crystal	symmetry	functional	remark	highest phonon wavenumber at q = 0 (without LO–TO splitting) [1/cm]
BaSr2Y6O12	P-6, hexagonal	ML-PBE0	without LO-TO splitting	628
HoInPt3Pb3O9	C2, monoclinic	ML-r2SCAN	without LO-TO splitting	685
RaTeO4	Pbcn, orthorhombic	ML-r2SCANh	without LO-TO splitting	780
Sr3MgTa2O9	P21/c, monoclinic	ML-PBE0	without LO-TO splitting	872
Mn3Ni20As6	Fm-3m, cubic	ML-r2SCAN	without LO-TO splitting	318
ZrLaO4	I41/a	ML-r2SCAN+U	without LO-TO splitting	716
MnPtTiSe4	Cm, monoclinic	ML-r2SCAN	without LO-TO splitting	287
CsTlNi2Mo3O12	P213, cubic	ML-r2SCAN+U	without LO-TO splitting	961
Cr7SnIr8S24	Pm-3n, cubic	ML-r2SCAN	without LO-TO splitting	406
KLaW2O8	I-4, tetragonal	ML-r2SCAN	without LO-TO splitting	931
Ca23PdSn4O32	Cmmm, orthorhombic	ML-r2SCAN	without LO-TO splitting	576
GdLu3O6	C2/m, monoclinic	ML-r2SCAN	without LO-TO splitting	614
V2ScSi	Fm-3m, cubic	ML-r2SCAN	without LO-TO splitting	316
MgCaSiO4	Imma	ML-r2SCAN+U	without LO-TO splitting	899
SrYZnBiN	P4mm, tetragonal	ML-r2SCAN	without LO-TO splitting	493
Mn2NiPt14O24	Pm, monoclinic	ML-r2SCAN	without LO-TO splitting	696